# Machine-learning estimates for known or invented materials

ML-r²SCAN predicts that Sr3AlSi2HN6 [P4/mmm] has a vibrational free energy (298 K) of 66 meV/atom. ML-r2SCAN+U predicts that La2Mn2O7 [Fd-3m] has a vibrational free energy (298 K) of 36 meV/atom. ML-r2SCAN+U predicts that Ba2Mn(BiO3)2 [Cc] has a vibrational free energy (298 K) of -6 meV/atom. ML-r2SCAN+rVV10 predicts that YBiSe3 [P21/m] has a vibrational free energy (298 K) of -51 meV/atom.